Approximate values from a learned model for real and hypothetical materials

When Na2Ba2WO2S4 (P-1) (at 300 K) is calculated with ML-r²SCAN, the median mean free path of heat carriers is 14 nm.

We ran ML-r²SCAN+rVV10 on GaBiSr₂Se₅ (Cmc2₁) (calculated at 300 K) and found that its median mean free path of heat carriers is 15 nm.

We ran ML-r²SCAN on K₂CsBS₃ (Pnma) (calculated at 300 K) and found that its median mean free path of heat carriers is 7 nm.

When sodium metasilicate (Cmc2₁) (calculated at 300 K) is calculated with ML-r²SCAN, the median mean free path of heat carriers is 25 nm.

We ran ML-r²SCAN on Ca6O (R-3m) (at 300 K) and found that its median mean free path of heat carriers is 18 nm.

When Ra3BPS7 (Pnma) (at 300 K) is calculated with ML-r²SCAN+rVV10, the median mean free path of heat carriers is 17 nm.

We ran ML-r²SCAN+U on SrV4Fe2PbO14 (P2) (at 300 K) and found that its median mean free path of heat carriers is 12 nm.

When bismuth selenobromide (Pnma) (calculated at 300 K) is calculated with ML-r²SCAN+rVV10, the median mean free path of heat carriers is 12 nm.

When Ca6P3N (R-3) (at 300 K) is calculated with ML-r²SCAN+rVV10, the median mean free path of heat carriers is 48 nm.

When SmNaS₂ (R3̄m) (calculated at 300 K) is calculated with ML-r²SCAN+rVV10, the median mean free path of heat carriers is 20 nm.

We ran ML-r²SCAN+rVV10 on Al₁₆GeSi₇Se₈ (I4̄) (calculated at 300 K) and found that its median mean free path of heat carriers is 157 nm.

When Ni₅Y₂LiO₁₁ (P1̄) (calculated at 300 K) is calculated with ML-r²SCAN+U, the median mean free path of heat carriers is 42 nm.

We ran ML-r²SCAN+U on Mn(PO4)Cl (P-1) (at 300 K) and found that its median mean free path of heat carriers is 27 nm.

When orthorhombic perovskite terbium cobaltite (calculated at 300 K) is calculated with ML-r²SCAN+U+rVV10, the median mean free path of heat carriers is 77 nm.

We ran ML-r²SCAN on BaBOF3 (P21/c) (at 300 K) and found that its median mean free path of heat carriers is 5 nm.

We ran ML-r²SCAN on AuSb₃P₆S₂₄ (R3) (calculated at 300 K) and found that its median mean free path of heat carriers is 20 nm.

When AlZn₂CuSe₄ (I4̄2m) (calculated at 300 K) is calculated with ML-r²SCAN+rVV10, the median mean free path of heat carriers is 175 nm.

When Yb2Sn2O7 (Fd-3m) (at 300 K) is calculated with ML-r²SCAN, the median mean free path of heat carriers is 72 nm.

We ran ML-r²SCAN on ZnCu₈Si₂Ag₄O₁₆ (P1̄) (calculated at 300 K) and found that its median mean free path of heat carriers is 8 nm.

We ran ML-r²SCAN+rVV10 on ordered Ga₀.₂Al₀.₈Sb (Imm2) (calculated at 300 K) and found that its median mean free path of heat carriers is 536 nm.

We ran ML-r²SCAN+rVV10 on VOCl3 (Cmmm) (at 300 K) and found that its median mean free path of heat carriers is 5 nm.

When CuFe₂Sb₂O₁₀H₂ (Pm) (calculated at 300 K) is calculated with ML-r²SCAN+U, the median mean free path of heat carriers is 40 nm.

We ran ML-r²SCAN+U+rVV10 on Ti₂Cs₃Br₉ (P6₃/mmc) (calculated at 300 K) and found that its median mean free path of heat carriers is 8 nm.

When Ti₄Mg₂CaGe₂O₁₅ (Ama2) (calculated at 300 K) is calculated with ML-r²SCAN, the median mean free path of heat carriers is 20 nm.